Estimates, from a fitted model

Fe3 H2 O7 Se1? ML-estimated highest phonon frequency is 1300 cm-1.
Ce1 K3 Sb2's ML-estimated highest optical phonon frequency is 167 cm⁻¹.
Bear in mind that As2 Mg1 O6 has an ML-estimated highest phonon frequency of 800 cm⁻¹.